Estimates for ideal, clean interfaces

Q: What does ML-r2SCAN+rVV10 give for Pm-3m SrTl(111) on Im-3m Na(110)?
A: The ideal work of separation is 0.85 J/m².

Q: What does ML-r2SCAN+rVV10 give for a film of CrB-type NiB(110) on cubic TiN(100)?
A: The ideal work of separation is 2.33 J/m².

Q: What does ML-r2SCAN+rVV10 give for CuZn(110)/Mo<sub>2</sub>N(101) (remark: this method has passed no lab check, and failed one on pairs that react)?
A: The ideal work of separation is 2.69 J/m².

Q: What does ML-r2SCAN+rVV10 give for a film of monoclinic AlNbO<sub>4</sub>(110) on tetragonal CsAuCl<sub>3</sub>(112)?
A: The ideal work of separation is 0.47 J/m².

Task: estimate the ML-r2SCAN+rVV10 result for a film of rhombohedral MoS<sub>2</sub>(0001) on cubic ErAuSn(110).
Answer: ideal work of separation 1.07 J/m²

Task: estimate the ML-r2SCAN+rVV10 result for a film of hexagonal SrAs(10-10) on cubic GaSb(110).
Answer: ideal work of separation 1.01 J/m²

Task: estimate the ML-r2SCAN+rVV10 result for Au(111) on HfO2(001) (tetragonal zirconia structure) (remark: this method failed a lab check: a work of adhesion's change between two substrates).
Answer: ideal work of separation 0.61 J/m²

Task: estimate the ML-r2SCAN+rVV10 result for P63/mmc MoS2(0001) on Pna21 BeSiN2(100).
Answer: ideal work of separation 0.43 J/m²

Q: What does ML-r2SCAN+rVV10 give for a film of fcc Cu(111) on hexagonal InGaO<sub>3</sub>(0001) (remark: this method failed a lab check: work of separation)?
A: The ideal work of separation is 1.12 J/m².

Q: What does ML-r2SCAN+rVV10 give for a film of hexagonal WN(0001) on rhombohedral YI<sub>3</sub>(0001) (remark: this method failed a lab check: work of separation)?
A: The ideal work of separation is 0.54 J/m².

Q: What does ML-r2SCAN+rVV10 give for a film of hexagonal Hf<sub>3</sub>Al<sub>3</sub>C<sub>5</sub>(0001) on trigonal SrMg<sub>2</sub>Bi<sub>2</sub>(0001) (remark: this method failed a lab check: work of separation)?
A: The ideal work of separation is 1.43 J/m².

Q: What does ML-r2SCAN+rVV10 give for a film of orthorhombic PtSi(011) on L12 ThRh<sub>3</sub>(100)?
A: The ideal work of separation is 4.64 J/m².

Task: estimate the ML-r2SCAN+rVV10 result for a film of NaCl-type TbAs(100) on trigonal HfTe<sub>2</sub>(0001).
Answer: ideal work of separation 0.42 J/m²

Task: estimate the ML-r2SCAN+rVV10 result for Fm-3m TaC(100) on P-62m SrP(10-10) (remark: this method failed a lab check: work of separation).
Answer: ideal work of separation 1.39 J/m²

Task: estimate the ML-r2SCAN+rVV10 result for a film of hexagonal NbB<sub>2</sub>(0001) on fcc Cu(100).
Answer: ideal work of separation 4.16 J/m²

Q: What does ML-r2SCAN+rVV10 give for a film of rutile-type IrO<sub>2</sub>(110) on bcc Cs(110)?
A: The ideal work of separation is 1.62 J/m².

Task: estimate the ML-r2SCAN+rVV10 result for a film of hexagonal BN(0001) on orthorhombic SrZnO<sub>2</sub>(100).
Answer: ideal work of separation 0.31 J/m²

Task: estimate the ML-r2SCAN+rVV10 result for a film of body-centered cubic Na(100) on cubic Pd<sub>13</sub>Te<sub>3</sub>(100).
Answer: ideal work of separation 1.73 J/m²

Task: estimate the ML-r2SCAN+rVV10 result for a film of tetragonal NbRu(111) on monoclinic Ga<sub>4</sub>GeO<sub>8</sub>(20-1) (remark: this method failed a lab check: work of separation).
Answer: ideal work of separation 1.52 J/m²

Task: estimate the ML-r2SCAN+rVV10 result for P42/mnm MoO2(100) on P21/c TaON(100) (remark: this method failed a lab check: work of separation).
Answer: ideal work of separation 3.16 J/m²

Task: estimate the ML-r2SCAN+rVV10 result for a film of tetragonal Ta<sub>4</sub>N<sub>5</sub>(100) on tetragonal BAsO<sub>4</sub>(100) (remark: this method failed a lab check: work of separation).
Answer: ideal work of separation 3.33 J/m²

Task: estimate the ML-r2SCAN+rVV10 result for a film of hexagonal SrIn<sub>2</sub>P<sub>2</sub>(0001) on tetragonal Ba<sub>2</sub>PbO<sub>4</sub>(110).
Answer: ideal work of separation 1.74 J/m²

Q: What does ML-r2SCAN+rVV10 give for a film of full-Heusler Co<sub>2</sub>MnSn(100) on fcc Cu(110)?
A: The ideal work of separation is 3.63 J/m².

Task: estimate the ML-r2SCAN+rVV10 result for Sr(001)/SrHfO<sub>3</sub>(001) (remark: this method failed a lab check: a work of adhesion's change between two substrates).
Answer: ideal work of separation 0.98 J/m²

Task: estimate the ML-r2SCAN+rVV10 result for Pnma Pt2Ge3(100) on P63/mmc Mo2GaC(0001).
Answer: ideal work of separation 3.78 J/m²

Q: What does ML-r2SCAN+rVV10 give for a film of hexagonal Mo<sub>2</sub>GaC(0001) on cubic K<sub>2</sub>O(111) (remark: this method failed a lab check: work of separation)?
A: The ideal work of separation is 0.59 J/m².

Task: estimate the ML-r2SCAN+rVV10 result for a film of cubic Fe<sub>3</sub>O<sub>4</sub>(100) on HfO<sub>2</sub>(010) (Pbca) (remark: this method failed a lab check: work of separation).
Answer: ideal work of separation 1.62 J/m²

Q: What does ML-r2SCAN+rVV10 give for a film of hexagonal MoC(10-10) on hexagonal Ru(0001)?
A: The ideal work of separation is 5.62 J/m².

Q: What does ML-r2SCAN+rVV10 give for a film of Fe2P-type Pd<sub>2</sub>Si(0001) on cubic K<sub>2</sub>SiF<sub>6</sub>(111) (remark: this method failed a lab check: work of separation)?
A: The ideal work of separation is 0.3 J/m².

Task: estimate the ML-r2SCAN+rVV10 result for a film of monoclinic Bi<sub>2</sub>O<sub>3</sub>(010) on orthorhombic PdF<sub>4</sub>(100).
Answer: ideal work of separation 1.48 J/m²

Q: What does ML-r2SCAN+rVV10 give for Co(0001)/Ta-terminated tungsten carbide-structured TaN(0001) (remark: this method has passed no lab check, and failed one on pairs that react)?
A: The ideal work of separation is 5.85 J/m².

Q: What does ML-r2SCAN+rVV10 give for I4/mcm TiSb2(112) on P63mc InN(11-20) (remark: this method failed a lab check: work of separation)?
A: The ideal work of separation is 1.85 J/m².